Surrogate-model predictions

{"compound": "hexagonal La2O3", "system": "N at the O position neighboring Si at the La position (N_O–Si_La)", "method": "ML-predicted HSE06", "remark": "shallow levels aren't counted", "transition level above valence band (+8/+6) [eV]": 0.51}
{"compound": "alpha-Al2O3", "system": "Cl at the O position neighboring interstitial Co (Cl_O–Co_i)", "method": "ML-HSE06", "remark": "shallow levels aren't counted", "transition level above valence band (+3/+2) [eV]": 2.86}
{"compound": "B1 MgO", "system": "As at the Mg position neighboring Sc at the Mg position (As_Mg–Sc_Mg)", "method": "ML-estimated HSE06", "remark": "shallow levels aren't counted", "transition level above valence band (+3/+2) [eV]": 2.05}
{"compound": "ordered Hf0.5Zr0.5O2", "space_group": "Pc", "system": "Ga at the Hf position neighboring Ta at the Zr position (Ga_Hf–Ta_Zr), chemically ordered alloy", "method": "ML-predicted HSE06", "remark": "shallow levels aren't counted", "transition level above valence band (-1/-2) [eV]": 5.14}
{"compound": "diamond cubic Si", "space_group": "Fd-3m", "system": "Ag on Si's site next to Ti on Si's site", "method": "ML-estimated HSE06", "remark": "shallow levels aren't counted", "transition level above valence band (0/-1) [eV]": 0.69}
{"compound": "h-BN", "space_group": "P63/mmc", "system": "C at the N position neighboring interstitial Cu (C_N–Cu_i)", "method": "ML-HSE06", "remark": "shallow levels aren't counted", "transition level above valence band (+1/0) [eV]": 1.95}
{"compound": "zinc-blende Si0.5Ge0.5", "system": "Co at the Ge position neighboring Sb at the Si position (Co_Ge–Sb_Si), chemically ordered alloy", "method": "estimated HSE06", "remark": "shallow levels aren't counted", "transition level above valence band (+1/0) [eV]": 0.31}
{"compound": "4H-SiC", "system": "Lu at the Si position neighboring Si on the C site (Lu_Si–Si_C)", "method": "estimated HSE06", "remark": "shallow levels aren't counted", "transition level above valence band (+3/+1) [eV]": 0.81}
{"compound": "Ge-I", "system": "Br at a substitutional site neighboring Sn at a substitutional site (Br_Ge–Sn_Ge)", "method": "surrogate HSE06", "remark": "shallow levels aren't counted", "transition level above valence band (+1/0) [eV]": 0.67}
{"compound": "cubic diamond (C)", "system": "interstitial Be neighboring interstitial H (Be_i–H_i)", "method": "ML-predicted HSE06", "remark": "shallow levels aren't counted", "transition level above valence band (0/-1) [eV]": 5.06}
{"compound": "cubic In2O3", "system": "vacancy on the O sublattice neighboring the In self-interstitial (V_O–In_i)", "method": "ML-predicted HSE06", "remark": "shallow levels aren't counted", "transition level above valence band (+3/+2) [eV]": 2.1}
{"compound": "wurtzite ZnO", "space_group": "P63mc", "system": "interstitial Cr next to interstitial Li", "method": "ML-predicted HSE06", "remark": "shallow levels aren't counted", "transition level above valence band (+4/+3) [eV]": 0.16}
{"compound": "wurtzite GaN", "space_group": "P63mc", "system": "P at the Ga position neighboring Sc at the Ga position (P_Ga–Sc_Ga)", "method": "estimated HSE06", "remark": "shallow levels aren't counted", "transition level above valence band (+2/0) [eV]": 2.9}
{"compound": "monoclinic Ga2O3", "system": "Mo at the Ga position neighboring Y at the Ga position (Mo_Ga–Y_Ga)", "method": "ML-HSE06", "remark": "shallow levels aren't counted", "transition level above valence band (+2/+1) [eV]": 2.03}
{"compound": "zinc-blende ZnTe", "system": "C at the Te position neighboring Te on the Zn site (C_Te–Te_Zn)", "method": "estimated HSE06", "remark": "shallow levels aren't counted", "transition level above valence band (+1/-1) [eV]": 0.19}
{"compound": "ferroelectric orthorhombic HfO2", "system": "Al at the Hf position neighboring Nb at the Hf position (Al_Hf–Nb_Hf)", "method": "ML-HSE06", "remark": "shallow levels aren't counted", "transition level above valence band (-1/-2) [eV]": 4.69}
{"compound": "tetragonal SrTiO3", "system": "Na at the Sr position neighboring P at the Ti position (Na_Sr–P_Ti)", "method": "ML-estimated HSE06", "remark": "shallow levels aren't counted", "transition level above valence band (0/-2) [eV]": 3.34}
{"compound": "InGaZnO4", "space_group": "P2/m", "system": "Na on In's site next to interstitial Co, an ordered alloy", "method": "ML-predicted HSE06", "remark": "shallow levels aren't counted", "transition level above valence band (0/-1) [eV]": 2.92}
{"compound": "wurtzite BeO", "space_group": "P63mc", "system": "C at the O position neighboring K at the Be position (C_O–K_Be)", "method": "surrogate HSE06", "remark": "shallow levels aren't counted", "transition level above valence band (+4/+3) [eV]": 0.03}
{"compound": "wurtzite AlN", "space_group": "P63mc", "system": "Be at the Al position neighboring interstitial Ni (Be_Al–Ni_i)", "method": "ML-predicted HSE06", "remark": "shallow levels aren't counted", "transition level above valence band (+1/0) [eV]": 2.07}
{"compound": "2H-MoS2", "system": "Ag at the Mo position neighboring In at the Mo position (Ag_Mo–In_Mo)", "method": "surrogate HSE06", "remark": "shallow levels aren't counted", "transition level above valence band (-1/-2) [eV]": 0.55}
{"compound": "cassiterite (SnO2)", "system": "C at the Sn position neighboring Zn at the Sn position (C_Sn–Zn_Sn)", "method": "ML-HSE06", "remark": "shallow levels aren't counted", "transition level above valence band (+1/0) [eV]": 0.66}
{"compound": "monoclinic ZrO2", "space_group": "P21/c", "system": "C on O's site next to S on O's site", "method": "estimated HSE06", "remark": "shallow levels aren't counted", "transition level above valence band (+6/+4) [eV]": 2.59}
{"compound": "zinc-blende GaP", "space_group": "F-43m", "system": "Sn on Ga's site next to interstitial H", "method": "ML-estimated HSE06", "remark": "shallow levels aren't counted", "transition level above valence band (+2/0) [eV]": 0.71}